Approximate values: calculated results with some random noise added.

Evaluating the upper-bound estimate of the three-dimensional migration energy barrier for diffusion of interstitial Mo in gallium nitride (P63mc, wurtzite, charge state +3, unpaired electrons: 3) (remark: If the spin changes on the way, to 1 unpaired electrons, the barrier in r2SCAN could be as low as 1.70 eV; If the spin changes on the way, to 1 unpaired electrons, the barrier in HSE06 could be as low as 1.93 eV) with approximate r²SCAN gives about 2.4 eV.
Approximate r²SCAN puts the average segregation energy per defect for a Σ5(210) grain boundary in Ir with P at interstitial site 1 and B at interstitial site 2 (2-fold supercell) at about -1.38 eV.
Estimated E_bind (F_O (q = +1) + Si_Zr (q = 0) -> (F_O-Si_Zr) (q = +1), positive = bound) for F on O's site next to Si on Zr's site in monoclinic ZrO2 (P21/c) (approximate r²SCAN): -0.05 eV.
The approximate r2SCAN+rVV10 number for the ideal work of separation of Al4C3(0001) on RbAgO(100) is about 0.66 J/m2.
We report the approximate HSE06 E_mig for 3D diffusion for diffusion of S-site N via S vacancies in zinc sulphide (F-43m, zinc-blende, charge state -1) (remark: The lowest form's or the saddle's largest moves, in the smaller cell and then in HSE06, add up to over 0.8 Å, so HSE06's value is less sure) as about 3.67 eV.
The approximate r²SCAN result for the transition level (3-/4-) above Ev of a silicon–oxygen divacancy (V_Si–V_O) in hafnium silicate (I41/amd) (remark: the host may rearrange around v_O–v_Si(-4); v_O–v_Si(-4) may not be converged; v_O–v_Si can rearrange into a lower defect) is 6.27 eV.
For the vacancy-Ge pair (V_O–Ge_Al) in alpha-aluminum oxide (remark: Ge_Al–v_O(-3) can rearrange into a lower defect; Ge_Al–v_O can rearrange into a lower defect), the triple acceptor level (2-/3-) above Ev expected from approximate HSE06 is 7.4 eV.
For the Y-Mg pair (Y_Zr–Mg_Zr) in monoclinic zirconium dioxide, the metastable double acceptor level (1-/2-) below Ec expected from approximate HSE06 is about 3.07 eV.
Within the approximate r²SCAN approximation, the E_mig for 3D diffusion for diffusion of interstitial O in tungsten (Im-3m, bcc) takes the value about 0.26 eV.
Question: For Bi in place of As or P at the interface of In0.5Ga0.5As on InP(001) (1.43×10¹⁴ per cm²), what is the segregation energy from bulk InP in approximate HSE06? Answer: -0.06 eV.
In this work, the valence band offset ΔEv (positive if lower in Zn0.6875Cd0.3125S) for Ge/Cd0.3125Zn0.6875S, coherently strained to (110)-oriented Ge at the approximate HSE06 + spin-orbit coupling level is about 1.77 eV.
Density functional theory with approximate r2SCAN with HSE06 band edges puts the ΦBn for the LaSi2/O-terminated diamond(110) metal-semiconductor junction (remark: this method failed its lab check) at about 2.99 eV.
With exchange and correlation described by approximate r²SCAN, the segregation energy from bulk Si0.5Ge0.5 for tin replacing germanium or silicon at the interface of Si0.5Ge0.5 grown on (001)-oriented germanium (impurity sheet density 0.78×10¹⁴ cm⁻²) (remark: the alloy is an ordered stand-in) is -0.1 eV.
With the approximate r²SCAN functional, the ΔE vs. main interface site (Si site, atomic layer 1 of Si) for Ge on (001) Si with P substitution for either Ge or Si at the interface (impurity sheet density 1.69×10¹⁴ cm⁻²) works out to about 0.12 eV.
For the metastable double acceptor level (1-/2-) above Ev of the Si-Al pair (Si_Hf–Al_Hf) in ferroelectric orthorhombic hafnia, approximate HSE06 yields about 5.13 eV.
Approximate r2SCAN+rVV10 with HSE06 band edges | P21/m V2O5(001) on C2/m BaBiO3(20-1) | valence band offset ΔEv (positive if lower in BaBiO3) | -2.43 eV
